# Approximate values from a learned model

Calculations on amorphous W85In15 oxide with ML-r2SCAN with HSE06's shift (remark: a learned potential made the glass; this method failed a lab check) yield a refractive index (633 nm) of 1.886. With ML-r2SCAN with HSE06's shift, we obtain for amorphous B<sub>2</sub>O<sub>3</sub>–BaO–ZrO<sub>2</sub> (50.4 mol% B<sub>2</sub>O<sub>3</sub>, 40.6 mol% BaO, 9 mol% ZrO<sub>2</sub>) (remark: a learned potential made the glass; this method failed a lab check) a refractive index (633 nm) of 1.661. Calculations on amorphous Ta68Hf28Ca4 oxide with ML-r2SCAN with HSE06's shift (remark: a learned potential made the glass; this method failed a lab check) yield a refractive index (633 nm) of 2.085. With ML-r2SCAN with HSE06's shift, we obtain for a-(SnO₂)₀.₇₃₈(GeO₂)₀.₁₉₃(K₂O)₀.₀₇ (remark: a learned potential made the glass; this method failed a lab check) a refractive index (633 nm) of 1.946. With ML-r2SCAN with HSE06's shift, we obtain for amorphous Sn81Al11Zn8 oxide (remark: a learned potential made the glass; this method failed a lab check) a refractive index (633 nm) of 2.043. Calculations on amorphous B86Hf14 oxynitride with 8% N with ML-r2SCAN with HSE06's shift (remark: a learned potential made the glass; this method failed a lab check) yield a refractive index (633 nm) of 1.620. With ML-r2SCAN with HSE06's shift, we obtain for a-(ZrO₂)₀.₆₂(SiO₂)₀.₂₄(TiO₂)₀.₁₄ (remark: a learned potential made the glass; this method failed a lab check) a refractive index (633 nm) of 2.046. With ML-r2SCAN with HSE06's shift, we obtain for a-(SnO₂)₀.₅₃₁(In₂O₃)₀.₁₃(MgO)₀.₂₆(WO₃)₀.₀₇₉ (remark: a learned potential made the glass; this method failed a lab check) a refractive index (633 nm) of 2.015. With ML-r2SCAN with HSE06's shift, we obtain for amorphous Sb79Al21 oxynitride with 50% N (remark: a learned potential made the glass; this method failed a lab check) a refractive index (633 nm) of 2.389. With ML-r2SCAN with HSE06's shift, we obtain for a-Hf₀.₄Y₀.₃₂Al₀.₂₈O₁.₂₃₆N₀.₃₀₉ (remark: a learned potential made the glass; this method failed a lab check) a refractive index (633 nm) of 2.083. Calculations on amorphous Si60Y21Zr19 oxynitride with 32% N with ML-r2SCAN with HSE06's shift (remark: a learned potential made the glass; this method failed a lab check) yield a refractive index (633 nm) of 1.939. Calculations on amorphous B65Si35 oxynitride with 59% N with ML-r2SCAN with HSE06's shift (remark: a learned potential made the glass; this method failed a lab check) yield a refractive index (633 nm) of 1.746. With ML-r2SCAN with HSE06's shift, we obtain for amorphous Ge oxynitride with 50% N (remark: a learned potential made the glass; this method failed a lab check) a refractive index (633 nm) of 2.034. Calculations on amorphous Zn35In34As31 oxide with ML-r2SCAN with HSE06's shift (remark: a learned potential made the glass; this method failed a lab check) yield a refractive index (633 nm) of 1.973. With ML-r2SCAN with HSE06's shift, we obtain for a-(Ta₂O₅)₀.₃₁₁(HfO₂)₀.₅₁₉(La₂O₃)₀.₁₇ (remark: a learned potential made the glass; this method failed a lab check) a refractive index (633 nm) of 2.084. Calculations on a-Al₀.₅₈Si₀.₃₅Ba₀.₀₇O₀.₇₀₄N₀.₆₂₄ with ML-r2SCAN with HSE06's shift (remark: a learned potential made the glass; this method failed a lab check) yield a refractive index (633 nm) of 1.839. With ML-r2SCAN with HSE06's shift, we obtain for a-(SiO₂)₀.₆₀₄(Na₂O)₀.₁₄₅(P₂O₅)₀.₁₁₃(GeO₂)₀.₁₃₈ (remark: a learned potential made the glass; this method failed a lab check) a refractive index (633 nm) of 1.501. With ML-r2SCAN with HSE06's shift, we obtain for a-(Sc₂O₃)₀.₂₅(HfO₂)₀.₃₃₈(ZrO₂)₀.₃₁₁(Al₂O₃)₀.₁₀₁ (remark: a learned potential made the glass; this method failed a lab check) a refractive index (633 nm) of 2.068. With ML-r2SCAN with HSE06's shift, we obtain for a-(SnO₂)₀.₇₃₉(La₂O₃)₀.₀₈₇(ZrO₂)₀.₁₇₄ (remark: a learned potential made the glass; this method failed a lab check) a refractive index (633 nm) of 2.062. With ML-r2SCAN with HSE06's shift, we obtain for amorphous La47Si45Zr8 oxide (remark: a learned potential made the glass; this method failed a lab check) a refractive index (633 nm) of 1.844. Calculations on a-Hf₀.₅₈Ti₀.₂₂Si₀.₂O₀.₈N₀.₈ with ML-r2SCAN with HSE06's shift (remark: a learned potential made the glass; this method failed a lab check) yield a refractive index (633 nm) of 2.425. With ML-r2SCAN with HSE06's shift, we obtain for a-Si₀.₈₄Mg₀.₁₆O₀.₁₂₇N₁.₁₄₂ (remark: a learned potential made the glass; this method failed a lab check) a refractive index (633 nm) of 1.984. With ML-r2SCAN with HSE06's shift, we obtain for a-La₀.₇₈Si₀.₂₂O₁.₃₅₈N₀.₁₆₈ (remark: a learned potential made the glass; this method failed a lab check) a refractive index (633 nm) of 2.051. Calculations on amorphous SiO<sub>2</sub>–La<sub>2</sub>O<sub>3</sub>–WO<sub>3</sub> (91.6 mol% SiO<sub>2</sub>, 5.3 mol% La<sub>2</sub>O<sub>3</sub>, 3.2 mol% WO<sub>3</sub>) with ML-r2SCAN with HSE06's shift (remark: a learned potential made the glass; this method failed a lab check) yield a refractive index (633 nm) of 1.540.